(BrH4)2TaO(P2O7) (P-1) / ML-r2SCAN+U+rVV10 shifted to the HSE06 gap / ν$_{d}$: 30.8
C$_{6}$H$_{10}$FNO$_{4}$ (P$\bar{1}$) / ML-r2SCAN+rVV10 shifted to the HSE06 gap / ν$_{d}$: 58.8